# A fitted model's guesses for real and hypothetical materials (not calculations)

ML-r2SCAN predicts that triclinic SnZn2In6 in P-1, no. 2 has a smallest principal plasma frequency of 6.55 eV.